Rough figures, taken from calculations and perturbed at random.

For Si$_{0.5}$Ge$_{0.5}$ on (111) Si with Se substitution for either Ge or Si at the interface (sheet concentration of 1.95×10¹⁴ atoms/cm²) (remark: the alloy is an ordered stand-in), the approximate DFT-HSE06 energy relative to the main interface site (in place of Si, in the first atomic layer of Si) is about 0.11 eV.
The approximate DFT-HSE06 value of the binding energy (positive if they attract) (Fermi level at the valence band's top) for Bi on Si's site next to Sb on Si's site in diamond cubic Si (Fd-3m) is -0.75 eV.
Estimated binding energy (positive if they attract) (between neutral defects) for the germanium–hydrogen complex (Ge$_\text{C}$–H$_\text{i}$) in cubic diamond (carbon) (remark: Ge_C–H_i(0) is lower with its parts further apart) (approximate DFT-HSE06): -0.31 eV.
Approximate DFT-HSE06 metastable transition level below conduction band (+2/+1) for the bismuth–fluorine complex (Bi$_\text{Si}$–F$_\text{i}$) in diamond cubic silicon (Fd$\bar{3}$m): 0.68 eV.
Evaluating the binding energy (positive if they attract) (between neutral defects) for the hydrogen–hydrogen complex (H$_\text{i}$–H$_\text{i}$) in wurtzite beryllium oxide (P6$_3$mc) with approximate DFT-HSE06 gives about 4.11 eV.
Method: approximate DFT-r2SCAN; property: segregation energy per defect; structure: a Σ13(510) grain boundary in Mo with S in hole 1 and O for its tight atom; value: -2.4 eV.
Here the binding energy (positive if they attract) (between neutral defects) for interstitial H next to interstitial O in α-quartz SiO2 (P3221) is given by approximate DFT-HSE06 as 4.20 eV.
Density functional theory with approximate DFT-HSE06 puts the binding energy (positive if they attract) (Al_Ge(-1) + In_Ge(-1) + 2 h⁺ → Al_Ge–In_Ge(0)) for the aluminum–indium complex (Al$_\text{Ge}$–In$_\text{Ge}$) in diamond-cubic germanium (Fd$\bar{3}$m) at 0.20 eV.
Result for a Σ3(112) grain boundary in W with F at interstitial site 1, Si at interstitial site 3 and substitutional S at the compressed site, in a 3-fold supercell, approximate r2SCAN (Ansatz, on a learned potential's structure, grain ang: 15, mesh ang: 24, relaxed ang: 11) level, segregation energy per defect: 0.0 eV.
Approximate DFT-HSE06 predicts the binding energy (positive if they attract) (Fermi level at the valence band's top) for the fluorine–fluorine complex (F$_\text{O}$–F$_\text{O}$) in rutile germanium dioxide (P4$_2$/mnm) to be about -0.32 eV.
Approximate r2SCAN+rVV10 with HSE06 band edges | the 2D heterostructure GaSe/GeI$_2$ | electron barrier from the lower sheet into the upper | 0.4 eV
For reference, the approximate DFT-HSE06 transition level above valence band (+1/-1) for the arsenic–silicon complex (As$_\text{Si}$–Si$_\text{C}$) in 4H-silicon carbide (remark: As_Si–Si_C(+1) can rearrange into a lower defect; As_Si–Si_C can rearrange into a lower defect) is 3.2 eV.
In the approximate r2SCAN+rVV10 with HSE06 band edges description of TbTe (100) on Ga$_2$AsP (100) [zincblende (110)] (remark: this method failed a lab check: a barrier's change between two metals on one substrate; 4f levels left out), the electron barrier is 1.00 eV.
Within the approximate DFT-r2SCAN approximation, the transition level above valence band (+2/0) for the hafnium–vacancy complex (Hf$_\text{Ge}$–Va$_\text{O}$) in alpha-quartz germanium dioxide takes the value about 2.8 eV.
If approximate DFT-HSE06 is used for antimony hopping between interstitial positions in zinc-blende gallium arsenide (singly positive), the resulting migration barrier (in all three dimensions) is 1.3 eV.
Our approximate r2SCAN+rVV10 with HSE06 band edges estimate of the valence offset (film less substrate) for rhombohedral InSe (0001) deposited on hexagonal CdS (10$\bar{1}$0) is 0.0 eV.
